Every entry in this file is a machine-learned estimate of what the listed functional would return, not a calculated or measured result. Some random noise has been added.

Within ML-estimated HSE06, the pair binding strength (energy by which the neutral pair lies below its separate neutral constituents) for the nearest-neighbour pair of Hf at an interstitial site and interstitial vanadium in SiGe (F-43m) comes to 1.75 eV.
The trapping energy (energy released when the neutral cluster binds one more neutral interstitial) that ML-estimated HSE06 assigns to the complex formed when the Cu_i defect joins a vacant site bordered by one Se in substitutional positions in germanium is about 3.2 eV.
With exchange and correlation described by ML-estimated HSE06, the neutral binding energy (referenced to the two isolated neutral defects, positive if pairing is favoured) for C at a site normally held by Se with the Re_Zn substitutional defect as its nearest neighbour in ZnSe is 3.9 eV.
In ML-estimated HSE06, the binding energy (cost of moving the two defects far apart, all species neutral) associated with interstitial vanadium as a nearest neighbour of Si at a site normally held by O in Al2O3 (C2/m) is 4.1 eV.
[ML-estimated r2SCAN] The work of separation (relaxed, with the impurity staying on whichever surface gives the lower energy) for the W(110)/aluminium diboride-type ScB2(10-11) interface with Cr at 7.2 atoms per nm² (remark: not checked against measurements) is 3.5 J/m².
[ML-estimated HSE06] The binding energy (separated minus paired, all defects neutral) for a single Ag atom replacing Si adjacent to one B atom in place of a host Si atom in SiGe, ordered as zinc blende (the real alloy is random) is 0.4 eV.
ML-estimated HSE06 puts the stepwise interstitial binding energy for the complex formed when the Zr_i defect joins a vacant site bordered by three Mg in substitutional positions in Si (Fd-3m) (remark: all defects neutral) at 1.95 eV.
For the binding energy (neutral pair relative to its separate neutral parts, positive if bound) of the nearest-neighbour pair of the F_i defect and one As atom in place of a host Ge atom in SiGe, ordered as zinc blende (the real alloy is random), ML-estimated HSE06 yields about 1.73 eV.
According to ML-estimated r2SCAN, the solute segregation energy (energy with the dopant at its preferred interface site less that with it in the semiconductor) for a single Mo interstitial at the interface of amorphous TiZrO4 on Ge(001) (remark: an idealized interface; a learned potential made the glass) equals -1.8 eV.
In the case of the Ta_i defect at an interface site in the amorphous La0.8Si0.2O1.6/Si(001) stack (remark: an idealized interface; a learned potential made the glass), the segregation energy from ML-estimated r2SCAN is 0.19 eV.
Turning to the Sn(100)/tetragonal zirconia-type ZrO2(001) interface with Al at a coverage of 0.31 ML (remark: this method failed a lab check: a work of adhesion's change between two substrates), the ML-estimated r2SCAN+rVV10 relaxed separation energy per unit area amounts to about 1.18 J/m2.
The ML-estimated HSE06 result for the neutral-pair binding energy (positive when the pair is more stable than its separate neutral parts) of the S interstitial as a nearest neighbour of the La_C substitutional defect in C (Fd-3m) is 3.5 eV.
At the ML-estimated HSE06 level, the pairing energy (isolated neutral defects minus neutral pair, positive if bound) for a defect pair in 3C-SiC with an interstitial Ta atom next to Ti at an interstitial site is about 2.45 eV.
